At the ML-r²SCAN+rVV10 with HSE06 band edges level, the Ta(110)/LuNbO4(110) interface (remark: this method failed a lab check) shows a ΦBn of 0.87 eV.